README: all listed values are machine-learned estimates of what the stated method would give and should not be cited as calculations or measurements. Some random noise has been added.

Turning to ZnS (F-43m) containing Li at an interstitial site and substitutional Sb on the S site as nearest neighbours, the ML-estimated HSE06 pair stabilization energy (energy saved by combining two neutral defects into a neutral complex) amounts to 3.0 eV.
Within ML-estimated HSE06, the pairwise binding energy for a defect pair in monolayer MoS2 with a single Li adatom next to an extra Ni atom on the monolayer (remark: all defects neutral) comes to 1.1 eV.
The ML-estimated HSE06 result for the neutral-pair binding energy (positive when the pair is more stable than its separate neutral parts) of AlN with interstitial Nb sitting right next to O at an interstitial site is about 5.4 eV.
ML-estimated HSE06 puts the binding energy (cost of moving the two defects far apart, all species neutral) for a complex of a single Si atom replacing B and Bi at a site normally held by As at nearest-neighbour separation in zinc-blende BAs at 0.3 eV.
The entry for a complex of the V_Zr defect and a single Ag atom replacing Si at nearest-neighbour separation in ZrSiO4 (I41/amd) records the ML-estimated HSE06 pair stabilization energy (energy saved by combining two neutral defects into a neutral complex) as 2.1 eV.
Going by ML-estimated HSE06, the binding energy (drop in energy from two distant neutral defects to one neutral pair) for a vacancy left by a missing F atom immediately neighbouring the Ge-on-Ca substitution in fluorite CaF2 should be about 0.6 eV.
Within the ML-estimated HSE06 approximation, the defect-pair binding energy for the C_O substitutional defect as a nearest neighbour of Sr occupying one Zr site in Hf0.5Zr0.5O2 in hafnia's polar orthorhombic form, with Hf and Zr in alternate (001) planes (remark: all defects neutral) takes the value 2.5 eV.
For the 1NN complex of one vanadium atom in an interstitial position with P at a site normally held by Te in ZnTe (F-43m) (remark: all defects neutral), the ML-estimated HSE06 defect-pair binding energy is about 2.3 eV.
For the Li interstitial with the Ag-on-B substitution as its nearest neighbour in bulk hexagonal BN, ML-estimated HSE06 gives the pair binding energy (neutral charge states, negative if unbound) as about 5.43 eV.
In the case of the nearest-neighbour configuration of substitutional Ga on the W site and Cd at a site normally held by W in monolayer WS2 (remark: all defects neutral), the binding energy from ML-estimated HSE06 is 1.5 eV.
In this work, the binding energy (cost of moving the two defects far apart, all species neutral) for the nearest-neighbour pair of As at a site normally held by Ti and the H_i defect in rutile TiO2 at the ML-estimated HSE06 level is 1.00 eV.
Within the ML-estimated HSE06 approximation, the neutral-pair binding energy (positive when the pair is more stable than its separate neutral parts) for one Bi atom in place of a host Se atom next to the Fe-on-W substitution in monolayer WSe2 takes the value 1.4 eV.
